Calculated results with some random noise added

At the approximate hybrid DFT (HSE06) level, Ca on Ga's site next to Ge on Ga's site in beta-Ga2O3 (C2/m) shows a donor ionization energy (+/0) of 3.89 eV.
According to approximate hybrid DFT (HSE06), Li on Zn's site next to a vacancy of O in InGaZnO4 (P2/m) (an ordered alloy) has a pair binding energy for Fermi level in the middle of the gap (isolated defects minus complex) of 0.76 eV.
At the approximate hybrid DFT (HSE06) level, interstitial palladium (Pd_i) diffusion in indium(III) oxide (#206) (bixbyite, 2+ charge state, unpaired electrons: 2) (remark: The lowest form's or the saddle's largest moves, in the smaller cell and then in HSE06, add up to over 0.8 Å, so HSE06's value is less sure; If the spin changes on the way, to 0 unpaired electrons, the barrier in r2SCAN could be as low as 1.35 eV; If the spin changes on the way, to 0 unpaired electrons, the barrier in HSE06 could be as low as 1.25 eV) shows an E_mig for 3D diffusion of 1.89 eV.
According to approximate hybrid DFT (HSE06), a C_P-Be_In pair in zinc-blende indium(III) phosphide has a trap depth Ec − Et (-/2-) of 0.46 eV.